Approximate values from a learned model for materials that may not exist (not first-principles results)

monoclinic zirconium manganese germanide ZrMnGe₁₁ (space group #12) was studied in ML-r²SCAN, where its log moment slope with log volume equals 1.8.

tetragonal Zr₂Rh₄GeAs₃ (space group #115) was studied in ML-r²SCAN, where its rms Fermi velocity equals 3.5 ×10⁵ m/s.

hexagonal scandium palladium silicide Sc₂Pd₃Si (space group #194) was studied in ML-r²SCAN, where its reflectance (633 nm) equals 56 %.

Within ML-r²SCAN, tetragonal AgCuPbPS₄ (space group #82) is found to have a Young's modulus of 39 GPa.

hexagonal perovskite Ba₃Cr₂WO₉ was studied in ML-HSE06, on the structure from r2SCAN+U, of the electrons alone, at long wavelengths, where its birefringence equals 0.05.

orthorhombic lanthanum manganese vanadium nitride La₂MnVN₅ (space group #36) was studied in ML-r²SCAN, where its formation energy with spin-orbit coupling equals -1.2 eV/atom.

Within ML-r²SCAN, monoclinic K₂NbOF₅ (space group #5) is found to have an electron mass (along c) of 11 m_e.

orthorhombic HfFeAs₂S₂ (space group #44) was studied in ML-r²SCAN, where its Young's modulus equals 185 GPa.